Surrogate-model predictions

We ran surrogate HSE on the arsenic-oxygen pair (As_O–O_i) in bixbyite indium(III) oxide and found that its E_b for (As_O-O_i) (q = +5) from As_O (q = +5) + O_i (q = 0) (isolated defects minus complex) is 1.83 eV.
When the chromium-copper pair (Cr_i–Cu_i) in diamond-cubic germanium (No. 227) is calculated with ML-predicted HSE, the E_b for E_F at midgap (isolated defects minus complex) is 0.15 eV.
We ran ML-HSE on the vacancy-copper pair (V_Si–Cu_i) in α-quartz silicon dioxide and found that its E_b for E_F at the VBM (isolated defects minus complex) is 1.34 eV.
We ran surrogate HSE on the calcium-lithium pair (Ca_Zr–Li_i) in monoclinic zirconium dioxide (No. 14) and found that its E_b for neutral defects (isolated defects minus complex) is 3.89 eV.
We ran estimated HSE on the copper-nitrogen pair (Cu_i–N_i) in m-hafnia and found that its E_b for E_F at the CBM (isolated defects minus complex) is 0.13 eV.
When the iron-sodium pair (Fe_Ti–Na_i) in anatase (titania) is calculated with surrogate HSE, the E_b for neutral defects (isolated defects minus complex) is 2.46 eV.
We ran estimated HSE on the lithium-phosphorus pair (Li_Ga–P_Ga) in wurtzite gallium(III) nitride (No. 186) and found that its E_b for neutral defects (isolated defects minus complex) is 6.39 eV.
We ran ML-estimated HSE on B on Si's site next to O on N's site in Si2N2O (Cmc21) and found that its E_b for (B_Si-O_N) (q = -2) from B_Si (q = -1) + O_N (q = -1) (isolated defects minus complex) is -0.53 eV.
When the carbon-nitrogen pair (C_O–N_O) in cubic yttria (No. 206) is calculated with ML-HSE, the E_b for neutral defects (isolated defects minus complex) is 2.51 eV.
We ran ML-HSE on the hydrogen-hydrogen pair (H_Si–H_i) in diamond cubic silicon (No. 227) and found that its E_b for E_F at the CBM (isolated defects minus complex) is 1.21 eV.
When the chlorine-indium pair (Cl_As–In_Ga) in ZB gallium(III) arsenide is calculated with estimated HSE, the E_b for (Cl_As-In_Ga) (q = +2) from Cl_As (q = +2) + In_Ga (q = 0) (isolated defects minus complex) is 0.2 eV.
When the vacancy-copper pair (V_Mg–Cu_i) in B1 magnesia is calculated with surrogate HSE, the E_b for E_F at midgap (isolated defects minus complex) is 2.71 eV.
We ran ML-estimated HSE on the germanium-nickel pair (Ge_C–Ni_i) in cubic carbon (No. 227) and found that its E_b for (Ge_C-Ni_i) (q = -1) from Ge_C (q = 0) + Ni_i (q = -1) (isolated defects minus complex) is 0.63 eV.
When the chlorine-hydrogen pair (Cl_i–H_i) in wurtzite aluminum nitride (No. 186) is calculated with estimated HSE, the E_b for E_F at the VBM (isolated defects minus complex) is -0.04 eV.
When the lithium-vacancy pair (Li_La–V_La) in A-lanthana is calculated with ML-predicted HSE, the E_b for (Li_La-V_La) (q = -3) from Li_La (q = -2) + V_La (q = -1) (isolated defects minus complex) is 0.46 eV.
When Sb on Mo's site next to interstitial Na in 2H-MoS2 (P63/mmc) is calculated with estimated HSE, the E_b for E_F at the VBM (isolated defects minus complex) is 0.44 eV.